However they are worded, all statements below give machine-learned estimates of the named method's results, not calculations or measurements. Some random noise has been added.

The ML-predicted hybrid DFT (HSE06) value of the binding energy (positive if they attract) (between neutral defects) for an indium-for-germanium substitution complexed with a manganese-for-silicon substitution in zinc-blende Si0.5Ge0.5 (atomically ordered alloy) is about 0.5 eV.
The binding energy (positive if they attract) (between neutral defects) that ML-predicted hybrid DFT (HSE06) assigns to a Zn-vacancy complex (Zn(Ge)–V(Ge)) in diamond-cubic Ge (Fd-3m) is 1.50 eV.
Here the binding energy of the added interstitial for a complex of one vacancy and three Si on adjoining lattice sites in Ge after capturing the aluminum interstitial (remark: all defects neutral) is given by ML-predicted hybrid DFT (HSE06) as 6.0 eV.
Based on ML-predicted hybrid DFT (HSE06), the binding energy of the added interstitial for a single Bi3V defect in silicon-I with an extra zinc atom between lattice sites attached (remark: all defects neutral) is estimated at about 2.74 eV.
ML-predicted hybrid DFT (HSE06) predicts the binding energy for neutral pair from neutral constituents (energy released on pairing) for a defect pair of a substitutional W dopant and vanadium in an interstitial position in α-Ge to be 2.2 eV.
At the ML-predicted hybrid DFT (HSE06) level, the binding energy of the complex (> 0 is attractive) for neutral pair from neutral constituents for Na on Si's site next to interstitial Na in zinc-blende SiGe (F-43m, an ordered alloy) is about 2.05 eV.
